Surrogate-model predictions

crystal & space group & case & method & result \\
\hline
c-BAs & - & defect pair of Zr replacing B and an As antisite on the B site (Zr_{B}–As_{B}) & estimated HSE06 & E_b (As_{B} (q = 0) + Zr_{B} (q = +1) ⇌ (As_{B}-Zr_{B}) (q = +1), positive = bound) 0.22 eV \\
Hf1 O4 Zr1 & #7 & defect pair of W replacing Hf and Ag replacing Hf (W_{Hf}–Ag_{Hf}), modeled as an ordered alloy & ML-estimated HSE06 & E_b (Ag_{Hf} (q = 0) + W_{Hf} (q = +2) ⇌ (Ag_{Hf}-W_{Hf}) (q = +2), positive = bound) 0.34 eV \\